Estimates, from a fitted model

# ML-estimated thermal conductivity [W/(m K)]
CsF6GaH8N2: 1.2
Mg3Sn3Sb2As8: 1.5
BeP2Sn: 19
Cu3NbS3.4Br0.6 (space group P-43m): 2.2
AgCeTe2 (space group Fm-3m): 1.0
MnTl3: 11
AgIn2KSe4: 0.72
As2Mn2Yb (space group P-3m1): 4.4